A fitted model's guesses for real and hypothetical materials (not calculations).

InGa3N4 (Pmn21) was studied in ML-r²SCAN and r²SCAN+rVV10, where its static k value equals 10.6.
Within ML-r²SCAN+rVV10, a cubic scandium antimonide (100)/α-W(100) junction, coincidence cell 2 (remark: this method failed a lab check) is found to have a work of separation (WoS) of 3.18 J m-2.
Within ML-r²SCAN+rVV10, bilayer MnFeTe3 (remark: this method failed a lab check) is found to have a reversible work of separation per unit interface area of 0.388 J m-2.
Re4I5Cl5O8 (Fmm2, No. 42) was studied in ML-r²SCAN+rVV10, where its effective mass of a hole (m*_h) equals 2.34 m0.
Within ML-DFT-r2SCAN, CaNH (I4mm, No. 107) is found to have a static k value of 17.6.
Within ML-DFT-r2SCAN, BaNb4TcO12 (C2/m, No. 12) is found to have a directionally averaged lattice thermal conductivity κ_l at 300 K for a monoisotopic composition (Peierls–Boltzmann equation, r2SCAN) of 2.67 W m⁻¹ K⁻¹.
a hexagonal PtSn(10-10)/orthorhombic barium magnesium fluoride (010) Schottky contact was studied in ML-r²SCAN+rVV10 with HSE06 band edges (remark: this method failed a lab check), where its electron injection barrier equals 3.30 eV.
Within ML-r²SCAN, without spin-orbit coupling, over all directions, CdSe (F-43m, No. 216) is found to have a conduction-band effective mass of 0.098 m0.